Machine-learning estimates, not calculations

compound & theory & remark & ideal work of separation (W_sep) [J/m2] \\
\hline
PbSe(100)/BaZrO3(110) stack & ML-r2SCAN+rVV10 & - & 0.86 \\
Pnma GaO2H(100) on I-42d AgInSe2(110) & ML-r2SCAN+rVV10 & - & 0.49 \\
MnIr(110)/GaF3(10-14) stack & ML-r2SCAN+rVV10 & this method failed a lab check: work of separation & 1.49 \\
Yb(100)/NaH(100) stack & ML-r2SCAN+rVV10 & this method failed a lab check: work of separation & 0.63 \\